{"compound": "calcium aluminum phosphide (Ca3AlP3)", "space_group": "Pnma", "system": "at T = 300 K", "method": "ML-r²SCAN", "monoisotopic lattice thermal conductivity [W m⁻¹ K⁻¹]": 3.3}
{"compound": "vanadium rhenium silicide (VReSi4)", "space_group": "P21/m", "method": "ML-r²SCAN", "modulus of elasticity in shear [GPa]": 169}
{"compound": "C18H13BrS", "space_group": "P-1", "method": "ML-r2SCAN+rVV10", "modulus of elasticity in shear [GPa]": 4.69}
{"compound": "rhodium containing dissolved potassium at 600 kelvin", "method": "ML-r²SCAN", "free energy of solute segregation to grain boundaries [eV]": -1.73}
{"compound": "NbAu2(11-20)/SrMoO4(001) stack", "method": "ML-r2SCAN+rVV10 with HSE06 band edges", "remark": "this method failed a lab check", "electron barrier height [eV]": 0.91}
{"compound": "strontium beryllium antimonide (Sr2BeSb2)", "space_group": "I-42d", "system": "(102) facet", "method": "ML-r2SCAN+rVV10", "γ_surf [J m-2]": 0.72}
{"compound": "FeCo(110)/AlInP2(112) [zincblende (110)] stack", "method": "ML-r2SCAN+rVV10 with HSE06 band edges", "remark": "this method failed a lab check", "electron barrier height [eV]": 0.71}
{"compound": "calcium mercury nickel oxide (CaHgNi2O4)", "space_group": "I-42m", "system": "(110) facet", "method": "ML-r²SCAN", "γ_surf [J m-2]": 0.80}
{"compound": "amorphous La67Sr17Zr12Si4 oxide", "method": "ML-r²SCAN", "remark": "a learned potential made the glass", "static k value": 23.3}
{"compound": "amorphous Al2O3 with a crystalline Nb3HfC4 metal gate", "method": "ML-r²SCAN", "remark": "a learned potential made the glass; this method failed a lab check", "effective workfunction Φ_eff [eV]": 3.99}
{"compound": "AlOBr homobilayer", "method": "ML-r2SCAN+rVV10", "remark": "this method failed a lab check", "reversible work of separation per unit interface area [J m-2]": 0.224}
{"compound": "amorphous Sn39Se29Te32", "method": "ML-r²SCAN", "remark": "a learned potential made the glass", "static k value": 36.1}
{"compound": "copper nickel oxide (CuNi3O6)", "space_group": "P-1", "method": "ML-r²SCAN", "formation energy [eV atom⁻¹]": -0.92}
{"compound": "ML MoSSe (S side down)/NiTe2 interface", "method": "ML-r2SCAN+rVV10", "unrelaxed work of separation W_sep [J m-2]": 0.30}
{"compound": "TiPt3 on top of N-terminated diamond(110)", "method": "ML-r2SCAN with HSE06 band edges", "remark": "this method failed a lab check", "electron barrier height [eV]": 2.63}
{"compound": "Ag3SbTe3", "space_group": "Pnma", "system": "nitrogen-for-tellurium substitution (N_Te), growth conditions most conducive to defect formation", "method": "ML-r2SCAN with HSE06 band edges", "remark": "further charges may be stable", "formation energy ΔEf with the Fermi level at the center of the bandgap [eV]": 3.06}
{"compound": "interface of Zn0.625Cd0.375S with In0.6875Al0.25Ga0.0625As0.5P0.5 grown on GaAs(001)", "method": "ML-HSE06+SOC", "remark": "this method failed a lab check", "valence band lineup (Zn0.625Cd0.375S measured from In0.6875Al0.25Ga0.0625As0.5P0.5) [eV]": -1.25}
{"compound": "SnP3 on Ge(111)", "method": "ML-r2SCAN with HSE06 band edges", "remark": "this method failed a lab check", "electron barrier height [eV]": 0.42}
{"compound": "potassium nickel arsenide (KNi4As2)", "space_group": "R-3m", "system": "(01-18) facet", "method": "ML-r2SCAN+rVV10", "γ_surf [J m-2]": 1.04}
{"compound": "ScNi2 on InAlP2(001)", "method": "ML-r2SCAN with HSE06 band edges", "remark": "this method failed a lab check", "electron barrier height [eV]": 0.83}
{"compound": "BTe(0001) surface", "space_group": "R-3m", "method": "ML-r2SCAN+rVV10", "γ_surf [J m-2]": 0.15}
{"compound": "iron tantalum oxide (FeTaO3)", "space_group": "P42/n", "method": "ML-HSE06", "predicted bandgap energy [eV]": 1.60}
{"compound": "YbPtMn", "space_group": "Pnma", "method": "ML-HSE06", "predicted bandgap energy [eV]": 0.00}
{"compound": "La4SnAsSe2", "space_group": "P2/m", "method": "ML-TASK", "predicted bandgap energy [eV]": 0.00}